Machine-learning estimates for possibly hypothetical materials (not first-principles results).

Task: estimate the ML-r2SCAN result for the Zr2MoCAs (110) surface in #129.
Answer: work function 3.78 eV

Task: estimate the ML-r2SCAN result for Ga3CoZn2 in Cmcm.
Answer: bulk modulus 99 GPa

Q: What does ML-r2SCAN give for the Sr2VO4 (112) surface in #139?
A: The surface energy is 0.99 J/m2.

Q: What does an ML model of a learned potential give for amorphous Ga13Si6Ge75S6?
A: The density is 4.69 g/cm³.

Task: estimate the ML-r2SCAN result for amorphous B61Si15Mo12K12 oxide (remark: a learned potential made the glass).
Answer: static dielectric constant 5.26

Q: What does ML-r2SCAN+rVV10 give for C6H4PbO2 in #33?
A: The mean electron mass is 2.15 m_e.

Q: What does ML-r2SCAN give for Ba2AlGe3 in #156?
A: The bulk modulus is 47.1 GPa.

Q: What does ML-PBEsol give for Be2Si4C5 in R3m?
A: The estimated band gap is 0.87 eV.

Q: What does ML-r2SCAN give for Cs2UPuN4 in P2/m?
A: The mean electron mass is 2.74 m_e.

Q: What does ML-r2SCAN+rVV10 with HSE06 band edges give for B1 LiF(100) deposited on hexagonal InGaO3(0001)?
A: The valence offset (film less substrate) is -1.70 eV.

Q: What does ML-r2SCAN give for Tl5Sb2TeSe5 in #18?
A: The mean electron mass is 0.48 m_e.

Q: What does ML-r2SCAN give for melt-quenched amorphous Ag35As30Se35 (remark: a learned potential made the glass)?
A: The static dielectric constant is 22.0.

Task: estimate the ML-r2SCAN result for Pa2RhGa in #123.
Answer: estimated band gap 0.00 eV

Q: What does ML-r2SCAN+rVV10 with HSE06 band edges give for tetragonal WSi2(110)/rhombohedral SnSb2Te4(0001) (remark: this method failed a lab check)?
A: The electron barrier is -0.16 eV.

Task: estimate the ML-HSE06 result for CaPdVO5 in #2.
Answer: estimated band gap 1.42 eV

Task: estimate the ML-r2SCAN result for Hf2ZnAl3 in P63/mmc.
Answer: energy of formation -0.48 eV/atom